{"formula": "C2/m TaSb2(10-1) on P63/mmc K3Bi(0001)", "xc": "ML-r²SCAN+rVV10", "remark": "this method failed a lab check", "work of separation [J/m2]": 0.6}
{"formula": "amorphous (B2O3)0.492(P2O5)0.175(WO3)0.333", "xc": "ML-r²SCAN+rVV10", "remark": "a learned potential made the glass", "formation energy [eV atom⁻¹]": -2.4}
{"formula": "Y2SrTiS6", "sg": "#14", "case": "for T = 300 K", "xc": "ML-DFT-r2SCAN", "lattice thermal conductivity κ_l in the absence of isotopic disorder [W/(m·K)]": 1.4}
{"formula": "LiScGeS4", "sg": "#1", "xc": "ML-r²SCAN+rVV10", "shear elastic modulus [GPa]": 22}
{"formula": "Ag3Sc5O9", "sg": "#187", "xc": "ML-DFT-r2SCAN", "predicted E_g [eV]": 2.5}
{"formula": "SrMgGa4", "sg": "#191", "xc": "ML-DFT-r2SCAN", "predicted E_g [eV]": 0.0}
{"formula": "TiCoNiPd", "sg": "#216", "xc": "ML-DFT-r2SCAN", "predicted E_g [eV]": 0.0}
{"formula": "amorphous Co66Zr16B18 (at.%)", "xc": "ML-DFT-r2SCAN", "remark": "a learned potential made the glass", "density (d) [g/cm^3]": 8.0}
{"formula": "SrNbWO6", "sg": "#129", "xc": "ML-DFT-r2SCAN", "E_f [eV atom⁻¹]": -2.8}
{"formula": "Fm-3m SrF2(111) on P63/mmc CoTeF(0001)", "xc": "ML-r²SCAN+rVV10 with HSE06 band edges", "valence band discontinuity ΔE_v (positive if higher in the film) [eV]": -3.8}
{"formula": "YZn on Si(110)", "xc": "ML-DFT-r2SCAN", "interface energy per unit area [J/m2]": -0.3}
{"formula": "amorphous SiO2–HfO2 dielectric stack whose Ba–Zr–O interlayer contains 10.9×10¹⁴ cations per square centimetre (50% Ba and 50% Zr)", "xc": "ML-DFT-r2SCAN", "remark": "a learned potential made the glass; this method failed a lab check; the HfO2 is largely crystalline", "shift in threshold voltage [V]": -0.86}